compound; symmetry; case; theory; remark; result
PtSF₆; No. 103; -; ML-r2SCAN+U; without LO-TO splitting; highest Γ-point phonon frequency 775 cm⁻¹
amorphous HfO₂/Zn₃Cu interface; -; -; ML-r2SCAN meta-GGA; "a learned potential made the glass; this method failed a lab check"; effective metal work function 3.85 eV
Al₁₂TlIn₃Sb₁₆; No. 1; -; ML-r2SCAN meta-GGA; -; formation energy -0.22 eV/atom
SrMnB₂O₅; No. 14; evaluated at temperature T = 300 K; ML-r2SCAN+U; -; isotopically pure κph 2.73 W/(m K)
R3̄m KPrS₂(0001) contacted by P4₂/mnm MoO₂(100); -; -; ML-r2SCAN+rVV10 with HSE06 band edges; "this method failed a lab check; 4f levels left out"; electron Schottky barrier 2.85 eV
Y₂VB₆; No. 55; -; ML-r2SCAN meta-GGA; -; B0 186 GPa
Mg₃₁CdO₃₂; No. 221; -; ML-r2SCAN meta-GGA; -; direction-averaged coefficient of linear thermal expansion (CLTE) at 300 K 10.5 ppm/K
O solute in Al at 650 K; -; -; ML-r2SCAN meta-GGA; -; Gibbs free energy of grain boundary segregation -0.31 eV
Y₅S₇; No. 12; -; ML-r2SCAN meta-GGA; -; B0 81 GPa
HoRh₃C; No. 221; -; ML-r2SCAN meta-GGA; -; plasma frequency ωp 1.81 eV
orthorhombic inverse perovskite Sr₃SiO; -; La atom occupying a Sr lattice site (La_Sr); ML-HSE06 hybrid DFT; further charges may be stable; (+/0) charge transition level above the VBM 0.69 eV
RaSi₂BP₃; No. 156; -; ML-r2SCAN+rVV10; -; predicted band gap Eg 0.43 eV
AgNbO₃/NaTa₀.₇₅Nb₀.₂₅O₃ heterojunction, strained to SrGeO₃ (001); -; -; an ML model of a dielectric-dependent hybrid + SOC; this method failed a lab check; electron barrier from AgNbO₃ into NaTa₀.₇₅Nb₀.₂₅O₃ 0.78 eV
Bi2In2Se5; R3m; -; ML-HSE06 hybrid DFT; -; predicted band gap Eg 0.16 eV
amorphous HfSiO₄/crystalline Mo₃ZrN₄ interface; -; -; ML-r2SCAN meta-GGA; "a learned potential made the glass; this method failed a lab check"; effective metal work function 3.93 eV
CsSmF4; Pnma; -; ML-GW (G0W0 from r2SCAN); 4f levels left out; predicted band gap Eg 10.91 eV
Ru2TiSi; P4/mmm; -; ML-DFT-LDA; -; B0 280 GPa
amorphous Al₂O₃/crystalline TiFe interface, interfacial oxygen 7 nm⁻²; -; -; ML-r2SCAN meta-GGA; "a learned potential made the glass; this method failed a lab check"; effective metal work function 4.14 eV
Fm3̄m LiBr(100)/Pm3̄m SrTiO₃(110) interface, fit 2; -; -; ML-r2SCAN+rVV10; this method failed a lab check; work of interfacial separation 0.68 J/m²
Sc₂HfO₅; No. 62; neutral vacant O site (Va_O), O-rich growth conditions; ML-r2SCAN meta-GGA; -; E_f 5.77 eV
a-SiC:H (47 at.% Si, 29 at.% C and 24 at.% H, mass density 2.101 g cm⁻³); -; -; ML-r2SCAN+rVV10; a learned potential made the glass; tensile modulus 106 GPa
MnAl5CuNi3Te5; R3m; -; ML-r2SCAN+rVV10; -; predicted band gap Eg 0.00 eV
InBN₂; No. 122; (110)-oriented surface; ML-r2SCAN+rVV10; -; surface formation energy 1.57 J/m²
a-NbSbTe (atomic ratio Nb:Sb:Te = 31:12:57); -; -; ML-HSE06 hybrid DFT; a learned potential made the glass; predicted band gap excluding tail states 1.69 eV
Pb4SnTeS4; R3m; -; ML-rev-vdW-DF2; -; predicted band gap Eg 0.29 eV
LiCu₅P₂S₈; No. 6; -; ML-r2SCAN meta-GGA; -; electronic contribution to the dielectric constant from r2SCAN 7.81
Sm₇ScGe₆O₂₄; No. 1; -; ML-r2SCAN meta-GGA; -; hole effective mass mp* 9.1 m_0
P63/mcm Zr5Al3C(10-10) on Im-3 IrAs3(100); -; -; ML-r2SCAN+rVV10; this method failed a lab check; work of interfacial separation 2.88 J/m²
Pd₃Si; No. 221; neutral vacant Pd site (Va_Pd), Pd-rich growth conditions; ML-r2SCAN meta-GGA; -; E_f 1.17 eV
BaPr₂MgO₅; No. 140; (101)-oriented surface, from the bulk band edges; ML-HSE06 hybrid DFT; 4f levels left out; ionization energy 5.81 eV
BiNbO₄; No. 52; neutral vacant O site (Va_O), O-rich growth conditions; ML-r2SCAN meta-GGA; -; E_f 4.16 eV
Ta3AuAl2C; Fd-3m; -; ML-r2SCAN meta-GGA; -; plasma frequency ωp 2.15 eV